{"compound": "hexagonal Al5C3N(0001) contacted by rhombohedral As(0001)", "method": "ML-r²SCAN+rVV10 with HSE06 band edges", "remark": "this method failed a lab check", "n-type Schottky barrier height [eV]": 1.5}